In place of calculations or measurements, all entries below give a machine-learned model's estimate of what the named method would yield. Some random noise has been added.

This section concerns an interstitial Al atom next to an interstitial Mn atom in CdTe (cadmium telluride), whose pair binding energy (neutral pair from neutral constituents, energy cost of separating the pair) in ML-HSE06 is 1.64 eV.
Q: What is the ML-r²SCAN segregation energy (minimum dopant energy over interface sites minus its energy within the semiconductor) for the Ni2Ga3 (relaxed from COD 7221118)/Si(110) heterointerface hosting germanium on a host lattice site (remark: an idealized interface)? A: about 0.11 eV.
ML-HSE06 binding energy (neutral pair from neutral constituents, positive = bound) for Fe on B's site next to interstitial Cu in BN (F-43m): 2.9 eV.
According to ML-HSE06, the pairing energy (isolated defects minus complex) for neutral defects for vanadium replacing Ge paired with Hf in an interstitial position in zinc-blende SiGe (ordered arrangement of the alloy atoms) equals 1.58 eV.
The short answer is that the ML-HSE06 incremental interstitial binding energy for a cluster of one Sb substituted next to a vacancy in diamond-cubic germanium (Fd-3m) after capturing gold at an interstitial site (remark: all defects neutral) is 3.8 eV.
Using ML-r2SCAN+rVV10, we find that the interfacial work of separation for La2O3(0001) (A-type sesquioxide type) coated with La(001), with carbon at 1/2 monolayer coverage at the boundary (remark: this method failed a lab check: a work of adhesion's change between two substrates) is 1.4 J/m2.
Going by ML-HSE06, the pairing energy (positive = bound) for neutral defects for Ag on Ge's site next to Ni on Ge's site in diamond-cubic Ge (Fd-3m) should be 0.5 eV.
In ML-r²SCAN, the dopant segregation energy (best interface site relative to the semiconductor interior, negative if the interface is preferred) associated with substitutional antimony at the buried interface of RhGa-covered Si(111) (remark: an idealized interface) is -1.19 eV.
Estimated film-substrate work of separation (including relaxation, with the impurity remaining on the surface where it is more stable) for the Cr(110)-on-NaCl(001) (rock salt type) interface carrying an amount of fluorine equivalent to 0.56 ML (remark: not checked against measurements) (ML-r²SCAN): 0.2 J/m2.
Applied to Ni(111) on BaF2(111) (fluorite type) with boron at an areal density of 10.6 nm^-2 between them (remark: this method failed a lab check: a work of adhesion's change between two substrates), ML-r2SCAN+rVV10 gives the separation energy per unit area (after relaxation, impurity kept on the side that minimizes the energy) as 0.4 J/m2.
Q: What is the ML-r2SCAN+rVV10 work of separation after relaxation for the Rh(111)-on-Ta-terminated TaN(0001) (tungsten carbide structure) interface carrying 9.6e14 nitrogen atoms per square centimetre (remark: this method has passed no lab check, and failed one on pairs that react)? A: 2.40 J/m2.
If ML-HSE06 is used for substitutional Se adjacent to substitutional Bi in germanium (Ge), the resulting E_bind (> 0 is attractive) for neutral defects is 1.0 eV.
Using ML-HSE06, we find that the binding energy (neutral defects, energy cost of separating the pair) for Auᵢ-V_N in 2H-AlN is 7.11 eV.
